Surrogate-model predictions

{"compound": "VIr3(111)/LaRh2(111) interface", "method": "surrogate r²SCAN+rVV10", "work of separation [J/m²]": 3.66}
{"compound": "Pm-3m HfRu(111) on Pm-3m ErMg(110)", "method": "surrogate r²SCAN+rVV10", "work of separation [J/m²]": 3.53}